Output of a DFT surrogate for real and hypothetical materials:

At the ML-r2SCAN with HSE06's shift level, amorphous C65Al24Zr11 oxynitride with 37% N (remark: a learned potential made the glass; this method failed a lab check) shows an estimated Tauc optical gap of 3.82 eV.
At the ML-r2SCAN with HSE06's shift level, Si₁₈.₉Nb₆.₁La₆.₁B₂.₇O₆₆.₂ glass (remark: a learned potential made the glass; this method failed a lab check) shows an estimated Tauc optical gap of 4.81 eV.
At the ML-r2SCAN with HSE06's shift level, amorphous B63Y24Al13 oxide (remark: a learned potential made the glass; this method failed a lab check) shows an estimated Tauc optical gap of 6.72 eV.
According to ML-r2SCAN with HSE06's shift, Te₁₃.₉Si₁₂.₂B₈.₇O₆₅.₂ glass (remark: a learned potential made the glass; this method failed a lab check) has an estimated Tauc optical gap of 3.93 eV.
According to ML-r2SCAN with HSE06's shift, Y₂₄Al₁₆O₆₀ glass (remark: a learned potential made the glass; this method failed a lab check) has an estimated Tauc optical gap of 5.55 eV.
According to ML-r2SCAN with HSE06's shift, phosphorus-tellurium-sulfur glass (4 at.% P, 47 at.% Te and 49 at.% S) (remark: a learned potential made the glass; this method failed a lab check) has an estimated Tauc optical gap of 0.79 eV.
According to ML-r2SCAN with HSE06's shift, amorphous Ge11S89 (remark: a learned potential made the glass; this method failed a lab check) has an estimated Tauc optical gap of 2.46 eV.
According to ML-r2SCAN with HSE06's shift, amorphous Zn35Ga28Hf27Si10 oxide (remark: a learned potential made the glass; this method failed a lab check) has an estimated Tauc optical gap of 4.12 eV.
According to ML-r2SCAN with HSE06's shift, Sn₁₅.₂Al₁₄In₇.₈O₆₃ glass (remark: a learned potential made the glass; this method failed a lab check) has an estimated Tauc optical gap of 2.86 eV.
According to ML-r2SCAN with HSE06's shift, Ta₁₇.₁Zr₇.₃Hf₃.₇Si₂.₄O₆₉.₅ glass (remark: a learned potential made the glass; this method failed a lab check) has an estimated Tauc optical gap of 4.82 eV.
According to ML-r2SCAN with HSE06's shift, Zr₂₂.₉Hf₅.₁Si₃.₄Al₂.₄O₆₆.₃ glass (remark: a learned potential made the glass; this method failed a lab check) has an estimated Tauc optical gap of 5.24 eV.
At the ML-r2SCAN with HSE06's shift level, Al₁₃La₁₁.₅Hf₈.₈Sc₅O₆₁.₈ glass (remark: a learned potential made the glass; this method failed a lab check) shows an estimated Tauc optical gap of 5.67 eV.
At the ML-r2SCAN with HSE06's shift level, Zr₂₄.₃Si₉O₆₆.₇ glass (remark: a learned potential made the glass; this method failed a lab check) shows an estimated Tauc optical gap of 5.30 eV.
At the ML-r2SCAN with HSE06's shift level, germanium-antimony-tellurium-sulfur glass (11 at.% Ge, 4 at.% Sb, 22 at.% Te and 63 at.% S) (remark: a learned potential made the glass; this method failed a lab check) shows an estimated Tauc optical gap of 1.29 eV.
According to ML-r2SCAN with HSE06's shift, amorphous Ga56Ba44 oxide (remark: a learned potential made the glass; this method failed a lab check) has an estimated Tauc optical gap of 3.99 eV.
At the ML-r2SCAN with HSE06's shift level, As₃Sb₂Se₅ glass (remark: a learned potential made the glass; this method failed a lab check) shows an estimated Tauc optical gap of 1.28 eV.
According to ML-r2SCAN with HSE06's shift, Zr₁₆.₁Hf₁₅La₃.₈O₅₉.₂N₅.₉ glass (remark: a learned potential made the glass; this method failed a lab check) has an estimated Tauc optical gap of 4.16 eV.
According to ML-r2SCAN with HSE06's shift, amorphous Ge24Se36Sb40 (remark: a learned potential made the glass; this method failed a lab check) has an estimated Tauc optical gap of 0.53 eV.
According to ML-r2SCAN with HSE06's shift, amorphous Si78Ba22 oxide (remark: a learned potential made the glass; this method failed a lab check) has an estimated Tauc optical gap of 6.37 eV.
According to ML-r2SCAN with HSE06's shift, Y₁₄.₈La₁₂.₉Zr₁₀.₂O₆₂ glass (remark: a learned potential made the glass; this method failed a lab check) has an estimated Tauc optical gap of 5.22 eV.
At the ML-r2SCAN with HSE06's shift level, W₁₁.₃Ta₁₀.₄La₇.₃O₇₁ glass (remark: a learned potential made the glass; this method failed a lab check) shows an estimated Tauc optical gap of 4.37 eV.
At the ML-r2SCAN with HSE06's shift level, amorphous Si63Bi22W15 oxynitride with 25% N (remark: a learned potential made the glass; this method failed a lab check) shows an estimated Tauc optical gap of 3.67 eV.
At the ML-r2SCAN with HSE06's shift level, amorphous Ge45Ga19Se36 (remark: a learned potential made the glass; this method failed a lab check) shows an estimated Tauc optical gap of 0.75 eV.
According to ML-r2SCAN with HSE06's shift, amorphous Zn51Hf49 oxide (remark: a learned potential made the glass; this method failed a lab check) has an estimated Tauc optical gap of 4.28 eV.
According to ML-r2SCAN with HSE06's shift, Zr₁₉Si₁₂Hf₂.₃O₆₆.₇ glass (remark: a learned potential made the glass; this method failed a lab check) has an estimated Tauc optical gap of 5.41 eV.
At the ML-r2SCAN with HSE06's shift level, Bi₁₁.₁Zr₉.₇Ta₉.₇Si₃O₆₆.₄ glass (remark: a learned potential made the glass; this method failed a lab check) shows an estimated Tauc optical gap of 4.15 eV.
According to ML-r2SCAN with HSE06's shift, Si₁₉.₇Ge₁₃.₇O₆₆.₇ glass (remark: a learned potential made the glass; this method failed a lab check) has an estimated Tauc optical gap of 5.77 eV.
According to ML-r2SCAN with HSE06's shift, Si₁₉.₉Ta₁₁.₅Al₃.₅O₄₇.₅N₁₇.₆ glass (remark: a learned potential made the glass; this method failed a lab check) has an estimated Tauc optical gap of 3.92 eV.
According to ML-r2SCAN with HSE06's shift, B₁₇.₆Nb₁₀.₉Pb₉O₆₂.₅ glass (remark: a learned potential made the glass; this method failed a lab check) has an estimated Tauc optical gap of 4.17 eV.
According to ML-r2SCAN with HSE06's shift, amorphous Al51Y41Si8 oxynitride with 44% N (remark: a learned potential made the glass; this method failed a lab check) has an estimated Tauc optical gap of 4.03 eV.
At the ML-r2SCAN with HSE06's shift level, arsenic-antimony-tellurium glass (51 at.% As, 16 at.% Sb and 33 at.% Te) (remark: a learned potential made the glass; this method failed a lab check) shows an estimated Tauc optical gap of 0.57 eV.
At the ML-r2SCAN with HSE06's shift level, germanium-silicon-selenium glass (30 at.% Ge, 36 at.% Si and 34 at.% Se) (remark: a learned potential made the glass; this method failed a lab check) shows an estimated Tauc optical gap of 1.07 eV.